amorphous C$_{34}$Si$_{66}$ (density 2.537 g/cm³) by ML-r2SCAN+rVV10 (remark: a learned potential made the glass) → modulus of elasticity in tension 180 GPa
tetragonal CaBi$_4$ (space group I4/mmm) by ML-r²SCAN → predicted band gap E$_g$ 0.00 eV
(2-1-12) trigonal Hf$_{25}$O$_{48}$ surface (space group P-31m) by ML-r²SCAN → r²SCAN adsorption energy of F -2.64 eV
amorphous SnO$_2$-ZnO-SiO$_2$ (molar ratio 49:26:25) by ML-r²SCAN (remark: a learned potential made the glass) → static dielectric constant 11.4
Im-3m W(110) deposited on Pnma CaZrO$_3$(010), lattice match 2 by ML-r2SCAN+rVV10 (remark: this method failed a lab check) → work of separation W$_{sep}$ 1.98 J/m²
Fd-3m YPt$_2$(100) deposited on R-3m NaInSe$_2$(10-14) by ML-r2SCAN+rVV10 (remark: this method failed a lab check) → work of separation W$_{sep}$ 1.53 J/m²
hexagonal KMgB$_6$ (space group P-6m2) by ML-r²SCAN → heat of formation -0.05 eV atom⁻¹
amorphous S$_{64}$Ge$_{17}$Se$_{10}$Si$_5$Sb$_4$ by ML-r2SCAN+D3 (remark: a learned potential made the glass) → predicted band gap excluding tail states 2.25 eV
orthorhombic SrCa$_2$AlAs$_3$ (space group Pnnm) by ML-DD-RSH-CAM with spin-orbit coupling → predicted band gap E$_g$ 1.36 eV
La$_{0.5}$Bi$_{0.5}$ScO$_3$/BaTiO$_3$ heterostructure on a (001) K$_{0.5}$Na$_{0.5}$NbO$_3$ substrate by an ML model of a dielectric-dependent hybrid+SOC (remark: this method failed a lab check) → conduction-band offset (BaTiO$_3$ minus La$_{0.5}$Bi$_{0.5}$ScO$_3$) -1.34 eV
amorphous Hf62Y20B13Al5 oxide by ML-r2SCAN+rVV10 (remark: a learned potential made the glass) → modulus of elasticity in tension 133 GPa
Au8GaSb2 (space group C2/m) by ML-r²SCAN → plasma frequency ω$_p$ 5.01 eV
ZrO$_2$–crystalline AgTi interface by ML-r²SCAN (remark: a learned potential made the glass; this method failed a lab check) → effective work function (EWF) 3.68 eV
Sc$_{0.8}$Zr$_{0.2}$O$_{1.37}$N$_{0.15}$ on top of GaN by ML-r2SCAN with hybrid band edges (remark: a learned potential made the glass; this method failed a lab check) → conduction band offset (barrier for electrons) 1.43 eV
ZrBi2 (space group C2/m) by ML-r2SCAN+rVV10 → bulk modulus B$_0$ 74 GPa
orthorhombic Re$_3$Mg (space group Cmcm) by ML-r²SCAN → heat of formation 0.05 eV atom⁻¹
amorphous Se$_{53}$As$_{37}$Te$_{10}$ by ML-r2SCAN+rVV10 (remark: a learned potential made the glass) → modulus of elasticity in tension 15.3 GPa
P6$_3$/mmc Be(0001) on an I-42d CdGeAs$_2$(101) substrate by ML-r2SCAN+rVV10 with HSE06 band edges (remark: this method failed a lab check) → Schottky barrier height for electrons 0.21 eV
amorphous Ta$_2$O$_5$-Al$_2$O$_3$-WO$_3$-TeO$_2$ (molar ratio 55.9:13.6:23.7:6.8) by ML-r2SCAN with HSE06's shift (remark: a learned potential made the glass; this method failed a lab check) → predicted band gap energy by the Tauc method 4.34 eV
(100) tetragonal Mg$_2$Ir$_5$CuNi$_2$ surface (space group P4/mbm) by ML-RPBE → RPBE ΔE$_{ads}$(*H) -0.67 eV
Sr2NiRhZn6 (space group Fm-3m), neutral Rh vacancy, Rh-rich by ML-r²SCAN → energy of formation 2.28 eV
Ru(10-11) contact to 1L PdSe$_2$ by ML-r2SCAN+rVV10 with HSE06 band edges (remark: this method failed a lab check) → Schottky barrier height for electrons 1.14 eV
amorphous SiO$_2$-Al$_2$O$_3$ (molar ratio 88.9:11.1) by ML-HSE06 (remark: a learned potential made the glass) → predicted gap with tail states 6.10 eV
Mg-doped Ag at 550 K by ML-r²SCAN → ΔG$_{seg}$ (bulk → GB) -0.14 eV
amorphous Ga18As5Se77 by ML-r2SCAN with HSE06's shift (remark: a learned potential made the glass; this method failed a lab check) → predicted band gap energy by the Tauc method 1.36 eV
cubic SiAl$_{12}$ (space group Im-3), aluminum–silicon anti-site defect pair, charge: 0 by ML-r²SCAN → E$_f$ (close antisite pair) 0.38 eV
tetragonal K$_4$Ba$_3$SrSb$_4$ (space group P4/nmm) by ML-r²SCAN → ε$_s$ 15.1
Hf3Sr on amorphous ZrO2 by ML-r²SCAN (remark: a learned potential made the glass; this method failed a lab check) → effective work function (EWF) 3.54 eV
amorphous Al78Ca22 oxynitride with 41% N by ML-r2SCAN+rVV10 (remark: a learned potential made the glass) → formation energy per atom -2.44 eV atom⁻¹
triclinic Rh$_4$H$_8$Li$_2$Sc$_8$ (space group P-1) by ML-r2SCAN+rVV10 → shear modulus 33.4 GPa
amorphous Ti78Al22 oxide by ML-r2SCAN+rVV10 (remark: a learned potential made the glass) → modulus of elasticity in tension 132 GPa
Pt(001) on a TaN-terminated TaN(11−21) (ε-TaN structure) substrate by ML-r2SCAN+rVV10 (remark: this method failed a lab check) → work of separation W$_{sep}$ 4.12 J/m²